These calculated values have been blurred a little, so none is exact

Task: estimate the approximate hybrid DFT (HSE06) result for W_Hf–Si_Hf in baddeleyite-type HfO2.
Answer: pairing energy ((Si_Hf–W_Hf)^- from Si_Hf^- + W_Hf^0, positive = bound) 0.24 eV

Task: estimate the approximate hybrid DFT (HSE06) result for Hf_Ga–F_O in β-Ga2O3 (C2/m, monoclinic).
Answer: pairing energy (neutral pair from neutral constituents, positive = bound) -0.88 eV

Q: What does approximate hybrid DFT (HSE06) give for Zr_Al–Ge_Al in alpha-Al2O3?
A: The pairing energy ((Ge_Al–Zr_Al)^- from Ge_Al^- + Zr_Al^0, positive = bound) is 1.1 eV.

Task: estimate the approximate hybrid DFT (HSE06) result for O_i–O_i in 4H-SiC (P6_3mc, hexagonal).
Answer: pairing energy ((O_i–O_i)^2- from O_i^2- + O_i^0, positive = bound) 1.18 eV

Task: estimate the approximate hybrid DFT (HSE06) result for Y on Ge's site next to interstitial H in alpha-quartz GeO2 (P3121) (remark: Y_Ge can rearrange into a lower defect; the host may rearrange around H_i(-1)).
Answer: pairing energy (Fermi energy at the conduction band edge, positive = bound) 0.44 eV

Q: What does approximate hybrid DFT (HSE06) give for Si on N's site next to Ti on Si's site in beta-Si3N4 (P63/m) (remark: some electrons of Si_N–Ti_Si(-3) may be the host's own)?
A: The pairing energy ((Si_N–Ti_Si)^3- from Si_N^- + Ti_Si^2-, positive = bound) is -0.42 eV.

Task: estimate the approximate hybrid DFT (HSE06) result for H_i–Ti_In in c-In2O3.
Answer: pairing energy ((Ti_In–H_i)^2+ from Ti_In^+ + H_i^+, positive = bound) -0.47 eV

Task: estimate the approximate hybrid DFT (HSE06) result for H_i–V_N in h-BN.
Answer: pairing energy ((V_N–H_i)^- from V_N^0 + H_i^-, positive = bound) 1.38 eV

Q: What does approximate hybrid DFT (HSE06) give for Sr_Hf–N_O in HfZrO4 (Pc, monoclinic) (atomically ordered alloy)?
A: The pairing energy ((N_O–Sr_Hf)^3- from N_O^- + Sr_Hf^2-, positive = bound) is -0.87 eV.

Task: estimate the approximate hybrid DFT (HSE06) result for Ge_Y–Ca_Y in cubic Y2O3 (Ia-3, cubic) (remark: some electrons of Ca_Y–Ge_Y(-3) may be the host's own; some electrons of Ge_Y(-2) may be the host's own).
Answer: pairing energy ((Ca_Y–Ge_Y)^3- from Ca_Y^- + Ge_Y^2-, positive = bound) -0.42 eV

Task: estimate the approximate hybrid DFT (HSE06) result for O_N–Ge_Ga in GaN.
Answer: pairing energy ((Ge_Ga–O_N)^0 from Ge_Ga^+ + O_N^+ + 2 e⁻, positive = bound) 0.49 eV

Task: estimate the approximate hybrid DFT (HSE06) result for Ta_Mo–N_S in 2H-MoS2.
Answer: pairing energy ((N_S–Ta_Mo)^- from N_S^0 + Ta_Mo^-, positive = bound) 0.12 eV

Task: estimate the approximate hybrid DFT (HSE06) result for H_i–Si_Al in AlAs.
Answer: pairing energy (neutral pair from neutral constituents, positive = bound) 2.22 eV

Task: estimate the approximate hybrid DFT (HSE06) result for C on O's site next to Sr on Zr's site in monoclinic ZrO2 (P21/c).
Answer: pairing energy (Fermi energy at the conduction band edge, positive = bound) -1.26 eV

Q: What does approximate hybrid DFT (HSE06) give for Na_Zn–Ga_Zn in ZnO (remark: a level of Na_Zn may be missing)?
A: The pairing energy ((Ga_Zn–Na_Zn)^0 from Ga_Zn^+ + Na_Zn^-, positive = bound) is 0.48 eV.

Task: estimate the approximate hybrid DFT (HSE06) result for C on As's site next to C on As's site in cubic BAs (F-43m).
Answer: pairing energy (neutral pair from neutral constituents, positive = bound) 0.17 eV

Task: estimate the approximate hybrid DFT (HSE06) result for Sn_Ge–B_Ge in zinc-blende SiGe (atomically ordered alloy) (remark: B_Ge–Sn_Ge(-1) can rearrange into a lower defect; Sn_Ge(0) can rearrange into a lower defect).
Answer: pairing energy (neutral pair from neutral constituents, positive = bound) 0.75 eV

Q: What does approximate hybrid DFT (HSE06) give for Ge_C–Al_C in C (Fd-3m, cubic)?
A: The pairing energy (Fermi energy at the valence band edge, positive = bound) is 1.75 eV.

Q: What does approximate hybrid DFT (HSE06) give for H_i–Sc_Al in AlN?
A: The pairing energy (Fermi energy at the conduction band edge, positive = bound) is 0.38 eV.

Q: What does approximate hybrid DFT (HSE06) give for B_Si–Al_Si in Si?
A: The pairing energy ((Al_Si–B_Si)^- from Al_Si^- + B_Si^- + h⁺, positive = bound) is 0.09 eV.

Q: What does approximate hybrid DFT (HSE06) give for F on O's site next to a vacancy of O in tetragonal SrTiO3 (I4/mcm) (remark: sensitive to the host's soft mode; the perfect host can distort, which the reference lacks)?
A: The pairing energy ((F_O–V_O)^3+ from F_O^+ + V_O^2+, positive = bound) is -0.05 eV.

Q: What does approximate hybrid DFT (HSE06) give for F_O–F_O in alpha-SnO (P4/nmm, tetragonal)?
A: The pairing energy ((F_O–F_O)^2+ from F_O^+ + F_O^+, positive = bound) is -0.17 eV.

Q: What does approximate hybrid DFT (HSE06) give for V_O–Si_Sc in cubic Sc2O3 (Ia-3, cubic)?
A: The pairing energy ((Si_Sc–V_O)^2+ from Si_Sc^+ + V_O^+, positive = bound) is 0.04 eV.

Task: estimate the approximate hybrid DFT (HSE06) result for P_Si–N_O in HfSiO4 (I4_1/amd, tetragonal) (remark: N_O–P_Si(-4) has rearranged away from the named sites; some electrons of N_O–P_Si(-4) may be the host's own; some electrons of P_Si(-5) may be the host's own; P_Si(-5) may not be converged).
Answer: pairing energy (Fermi energy at the conduction band edge, positive = bound) -1.34 eV